Properties predicted by machine learning for known or invented materials (not calculations).

Within ML-r²SCAN+rVV10 with HSE06 band edges, the rhombohedral KPrO2(10-14)/tetragonal tristrontium silicate (100) heterojunction (remark: 4f levels left out) is found to have a valence offset (film less substrate) of -0.23 eV.

Within ML-r²SCAN+rVV10 with HSE06 band edges, the trigonal lanthanum oxide (0001)/rhombohedral lanthanum aluminate (10-11) heterojunction, fit 2 is found to have a valence offset (film less substrate) of 0.56 eV.

the tetragonal zirconia(101)/orthorhombic silver sulfate (011) heterojunction was studied in ML-r²SCAN+rVV10 with HSE06 band edges, where its valence offset (film less substrate) equals -0.68 eV.

the sillenite Bi12GeO20(100)/trigonal silica(10-11) heterojunction, fit 2 was studied in ML-r²SCAN+rVV10 with HSE06 band edges, where its valence offset (film less substrate) equals 1.89 eV.

Within ML-r²SCAN+rVV10 with HSE06 band edges, Pnma LaCrO3(001) on Fd-3m La2Sn2O7(100) is found to have a valence offset (film less substrate) of 0.94 eV.

Within ML-r²SCAN+rVV10 with HSE06 band edges, the cubic strontium fluoride (111)/rhombohedral GST124(0001) heterojunction is found to have a valence offset (film less substrate) of -4.78 eV.

Within ML-r²SCAN+rVV10 with HSE06 band edges, Pbca HfO2(010) on P42/mnm NiF2(100) is found to have a valence offset (film less substrate) of -0.15 eV.

Within ML-r²SCAN+rVV10 with HSE06 band edges, the cubic aluminum phosphide (100)/β-Ba2TiO4(001) heterojunction is found to have a valence offset (film less substrate) of 2.34 eV.

the orthorhombic strontium zinc oxide (001)/half-Heusler yttrium platinum antimonide (110) heterojunction was studied in ML-r²SCAN+rVV10 with HSE06 band edges, where its valence offset (film less substrate) equals -3.39 eV.

Within ML-r²SCAN+rVV10 with HSE06 band edges, Fm-3m AgBr(100) on Pn-3m Cu2O(110) is found to have a valence offset (film less substrate) of -0.60 eV.

Within ML-r²SCAN+rVV10 with HSE06 band edges, the orthorhombic potassium aurate (010)/enargite-type copper selenophosphate (010) heterojunction is found to have a valence offset (film less substrate) of 0.07 eV.

Within ML-r²SCAN+rVV10 with HSE06 band edges, the tetragonal lead titanate (100)/cubic copper tantalum selenide (110) heterojunction is found to have a valence offset (film less substrate) of -1.09 eV.

the orthorhombic silicon diselenide (110)/mullite-type Bi2Al4O9(100) heterojunction, fit 2 was studied in ML-r²SCAN+rVV10 with HSE06 band edges, where its valence offset (film less substrate) equals -0.49 eV.

Within ML-r²SCAN+rVV10 with HSE06 band edges, Fm-3m Xe(100) on I222 Ag2BaSnS4(001) is found to have a valence offset (film less substrate) of -3.06 eV.

Within ML-r²SCAN+rVV10 with HSE06 band edges, Cmce P(010) on P-43m Cu3NbS4(110) is found to have a valence offset (film less substrate) of 0.73 eV.

the PuBr3-type dysprosium chloride (001)/monoclinic strontium dialuminate (100) heterojunction was studied in ML-r²SCAN+rVV10 with HSE06 band edges (remark: 4f levels left out), where its valence offset (film less substrate) equals -1.18 eV.